MgBeHfS4 in Imma by ML-r2SCANh → estimated minimum direct energy gap 1.64 eV
NaCo2O4 in Pmmn by ML-r2SCAN+U → estimated minimum direct energy gap 1.32 eV
Ca2AlRhO5 in Cmc2_1, No. 36 by ML-DFT-HSE06 → estimated minimum direct energy gap 3.45 eV
In3MnF6 in Fm-3m, No. 225 by ML-DFT-HSE06 → estimated minimum direct energy gap 2.65 eV
Y3CF5 in C2/c, No. 15 by ML-DFT-r2SCAN → estimated minimum direct energy gap 2.96 eV
NiTeSe3 in P6_3, No. 173 by ML-r2SCAN+U → estimated minimum direct energy gap 0.68 eV
Sc5Fe4Te2O20 in P3_121, No. 152 by ML-DFT-HSE06 → estimated minimum direct energy gap 2.61 eV
NaGaI4 in I-4, No. 82 by ML-DFT (LDA) → estimated minimum direct energy gap 2.71 eV
Tm2Se2S in R-3m, No. 166 by ML-DFT-HSE06 (remark: 4f levels left out) → estimated minimum direct energy gap 3.01 eV
C2H4N4O2S2 in P2_1/c, No. 14 by ML-DFT-HSE06 → estimated minimum direct energy gap 4.38 eV
K2LiAsO4 in P2_1, No. 4 by ML-DFT-HSE06 → estimated minimum direct energy gap 5.98 eV
ordered AgMg0.75Zn0.25H3 in P-1, No. 2 by ML-DFT-HSE06 → estimated minimum direct energy gap 3.11 eV
YMoO3 in Cmcm, No. 63 by ML-r2SCAN+U → estimated minimum direct energy gap 2.87 eV
Lu2Mg3O6 in C2/m, No. 12 by ML-DFT-HSE06 → estimated minimum direct energy gap 5.64 eV
ZrB50C2 in P-4, No. 81 by ML-DFT-r2SCAN → estimated minimum direct energy gap 1.08 eV
Cs4LaAc3S8 in R-3m by ML-DFT-HSE06 → estimated minimum direct energy gap 3.46 eV
Fr2YRbCl6 in Fm-3m, No. 225 by ML-r2SCAN+rVV10 → estimated minimum direct energy gap 5.71 eV
Rb2Zr(AsO4)2 in P-3, No. 147 by ML-DFT-HSE06 → estimated minimum direct energy gap 6.17 eV
MgGa2Se3S in P1, No. 1 by ML-DFT-HSE06 → estimated minimum direct energy gap 3.10 eV
SrMgYb4O8 in P-31m, No. 162 by ML-DFT-HSE06 → estimated minimum direct energy gap 4.42 eV
LaPbMn4Te4 in P2_1/m, No. 11 by ML-DFT-r2SCAN → estimated minimum direct energy gap 1.07 eV
KTlSiF6 in P3m1, No. 156 by ML-DFT-r2SCAN → estimated minimum direct energy gap 6.22 eV
Ag2HgSiS4 in P2_1/m, No. 11 by ML-r2SCANh → estimated minimum direct energy gap 1.90 eV
RbTl8YSe6 in P21 by ML-DFT-HSE06 → estimated minimum direct energy gap 1.55 eV
BaSbSe2F in P-1 by ML-DFT-HSE06 → estimated minimum direct energy gap 2.01 eV
Li3Ca9PaN10 in Pc, No. 7 by ML-DFT-r2SCAN → estimated minimum direct energy gap 1.27 eV
OsAs12S20 in I23, No. 197 by ML-DFT-HSE06 → estimated minimum direct energy gap 1.31 eV
ZrTlGaO5 in Pmc2_1, No. 26 by ML-r2SCAN+U → estimated minimum direct energy gap 1.86 eV
NaMoF6 in C2/m, No. 12 by ML-DFT-HSE06 → estimated minimum direct energy gap 2.35 eV
CaAl2HfN4 in R-3m by ML-DFT-HSE06 → estimated minimum direct energy gap 3.06 eV
Tl2CrSbO6 in P2_1/c, No. 14 by ML-r2SCAN+U → estimated minimum direct energy gap 1.71 eV
Pb4MgS5 in C2/m, No. 12 by ML-r2SCAN+rVV10 → estimated minimum direct energy gap 1.17 eV